Neural-network predictions (not first-principles results).

At the ML-r2SCAN+rVV10 level, single-layer SnO supported on 1T-TaSe₂ shows an ideal work of separation (unrelaxed) of 0.24 J/m2.
At the ML-r2SCAN level, Sc₃Nb₂Al₈Zn₂ (001) (I4̄) shows a surface energy γ of 1.65 J/m2.